Rough figures, taken from calculations and perturbed at random

{"compound": "HfZrO4", "space_group": "Pc", "system": "oxygen vacancy beside strontium in place of one hafnium atom, an ordered alloy", "method": "approximate HSE06", "remark": "the host may rearrange around Sr_Hf–v_O(+2)", "(+2/0) level measured from the valence band maximum [eV]": 1.44}
{"compound": "wurtzite AlN", "space_group": "P63mc", "system": "C on N's site next to Ca on Al's site", "method": "approximate HSE06", "remark": "C_N–Ca_Al(+4) may not be converged", "transition level above valence band (+4/0) [eV]": 1.06}
{"compound": "β-Si3N4", "space_group": "P63/m", "system": "first-neighbour pair formed by Ge on the Si sublattice and H at an interstitial site", "method": "approximate HSE06", "remark": "some electrons of Ge_Si–H_i(-3) may be the host's own", "energy gain upon Ge_Si(-2) + H_i(-1) → Ge_Si–H_i(-3) [eV]": -0.72}
{"compound": "α-Al2O3", "system": "N_O substitution next to Zn at an Al site", "method": "approximate HSE06", "binding energy associated with N_O(-1) + Zn_Al(-1) → N_O–Zn_Al(-2) [eV]": -0.71}
{"compound": "zinc-blende GaP", "space_group": "F-43m", "system": "Zn replacing a Ga atom paired with a Ga vacancy", "method": "approximate HSE06", "remark": "Zn_Ga–v_Ga can rearrange into a lower defect; v_Ga can rearrange into a lower defect", "binding energy (Fermi level at the conduction band's bottom) [eV]": -0.72}
{"compound": "HfSiO4", "space_group": "I41/amd", "system": "nearest-neighbor pair of Ti replacing a Hf atom and a Si atom occupying a Hf site", "method": "approximate HSE06", "binding energy (positive if they attract) (Si_Hf(+1) + Ti_Hf(0) → Si_Hf–Ti_Hf(+1)) [eV]": 0.29}
{"compound": "Ge", "system": "vacancy-mediated N_Ge (V_Ge partner), q = -2, diamond-cubic, unpaired electrons: 1", "method": "approximate r2SCAN", "remark": "The search reached its limit of time before it had tried every likely hop, so a lower path is likelier than usual; r2SCAN's barrier changed by +0.30 eV from the smaller supercell to the larger, so it may not be converged in the cell's size; At the lowest form or the saddle a carrier is only weakly bound, and spreads over much of the supercell", "rate-limiting migration barrier (in all three dimensions) [eV]": 1.76}
{"compound": "TiN", "space_group": "Fm-3m", "system": "vacancy-mediated ruthenium diffusion, rock-salt, on Ti's site, paired with a vacancy of Ti", "method": "approximate r2SCAN", "remark": "The lowest form has the vacancy as far from the guest as the definition allows, so they may repel, and be kept together only by the definition", "migration barrier (in all three dimensions) [eV]": 3.48}
{"compound": "crystalline InGaZnO4, with Ga and Zn ordered in rows", "system": "W in place of one In atom beside N replacing an O atom", "method": "approximate HSE06", "remark": "N_O–W_In(+7) has rearranged away from the named sites; N_O–W_In(+7) may not be converged; N_O(+5) may not be converged; W_In(+3) may not be converged", "binding energy (positive if they attract) (Fermi level at the valence band's top) [eV]": -2.61}
{"compound": "diamond cubic Si", "system": "Pt_Si-S_Si complex", "method": "approximate HSE06", "binding energy of the complex formed via Pt_Si(0) + S_Si(+2) → Pt_Si–S_Si(+2) [eV]": 1.31}
{"compound": "wurtzite GaN", "space_group": "P63mc", "system": "Mg at a site normally held by Ga adjacent to a single N vacancy", "method": "approximate HSE06", "binding energy (positive if they attract) (Mg_Ga(-1) + v_N(+1) → Mg_Ga–v_N(0)) [eV]": 0.75}
{"compound": "cubic BN", "system": "Zn(i) in the +2 charge state", "method": "approximate r2SCAN", "long-range migration barrier (in all three dimensions) [eV]": 1.35}
{"compound": "ZB GaAs", "system": "substitutional B on the Ga site as a nearest neighbour of a single Li interstitial", "method": "approximate HSE06", "binding energy with pair and constituents neutral [eV]": -0.06}
{"compound": "baddeleyite (ZrO2)", "system": "vacancy of Zr next to interstitial H", "method": "approximate HSE06", "remark": "the host may rearrange around v_Zr–H_i(-5); v_Zr–H_i(-5) may not be converged; at or just beyond a band edge in HSE06", "ε(-3/-5) referenced to the valence band edge [eV]": 5.56}
{"compound": "polar orthorhombic HfO2", "space_group": "Pca21", "system": "substitutional Y on the Hf site next to the La-on-Hf substitution", "method": "approximate HSE06", "charge-neutral pair binding energy [eV]": 0.95}
{"compound": "In2O3", "space_group": "Ia-3", "system": "K interstitial in charge state +1, bixbyite", "method": "approximate r2SCAN", "migration barrier (in all three dimensions) [eV]": 2.14}
{"compound": "diamond", "system": "Be at a site normally held by C immediately neighbouring Mg occupying one C site", "method": "approximate HSE06", "thermodynamic charge transition level (0/-1) from the valence band [eV]": 2.33}
{"compound": "rutile GeO2", "system": "H_i defect immediately neighbouring a single Sb atom replacing Ge", "method": "approximate HSE06", "fixed-charge binding energy (q = +2) [eV]": -0.19}
{"compound": "α-quartz SiO2", "system": "interstitially diffusing Sn carrying total charge +2", "method": "approximate r2SCAN", "remark": "The lowest form's or the saddle's largest moves, in the smaller cell and then in HSE06, add up to over 0.8 Å, so HSE06's value is less sure", "energy barrier for diffusion (excluding formation) (along [0 0 1]) [eV]": 0.17}
{"compound": "4H-SiC", "system": "Sc occupying one Si site with the Ga-on-Si substitution as its nearest neighbour", "method": "approximate HSE06", "binding energy, neutral complex from neutral partners [eV]": -0.02}
{"compound": "β-Ga2O3", "system": "In on Ga's site next to interstitial Ga", "method": "approximate HSE06", "E_B (neutral) [eV]": 0.26}
{"compound": "CoSi2", "space_group": "Fm-3m", "system": "Mo migration by the vacancy mechanism, fluorite-type, on Co's site, paired with a vacancy of Co", "method": "approximate r2SCAN", "activation energy for migration (in all three dimensions) [eV]": 2.75}
{"compound": "cubic Sc2O3", "space_group": "Ia-3", "system": "Si_Sc-H_i complex", "method": "approximate HSE06", "CBM-referenced depth of ε(+2/0) [eV]": 2.01}
{"compound": "rhombohedral YOF", "system": "Y-site Ca with an adjacent Y vacancy with charge -4", "method": "approximate HSE06", "remark": "The guest and the vacancy have formal charges of one sign, so they may repel, and be kept together only by the definition", "migration barrier (within the (0 0 1) plane) [eV]": 2.88}